Machine-learning estimates for possibly hypothetical materials

When amorphous Si54Al24La22 oxynitride with 22% N is calculated with ML-r2SCAN+rVV10 (remark: a learned potential made the glass), the energy of formation is -2.8 eV atom⁻¹.

When orthorhombic AuNiRuV4 (space group C222) is calculated with ML-HSE06, the estimated band-gap energy is 0.0 eV.

We ran ML-r2SCAN+rVV10 on triclinic Sb2Se7Si (space group P-1) and found that its formation energy per atom is -0.3 eV atom⁻¹.

We ran ML-r2SCAN on orthorhombic O4RaZn3 (space group Cmmm) and found that its average linear thermal expansion coefficient at 300 K is 12 ×10⁻⁶ K⁻¹.

When Rb2Li2TiSe4 (space group P42/mcm) (at 300 K) is calculated with ML-r2SCAN, the isotopically pure κ_ph is 1.0 W/m·K.

We ran ML-r2SCAN+rVV10 on C12H22O2 (space group P21) and found that its effective mass of electrons is 5 m_e.

When the (20-1) surface of Y2Ta2C3 (space group C2/m) is calculated with ML-r2SCAN, the E_surf is 2.1 J/m^2.

We ran ML-r2SCAN on monoclinic AsGaO5Si (space group C2/c) and found that its high-frequency dielectric constant is 3.6.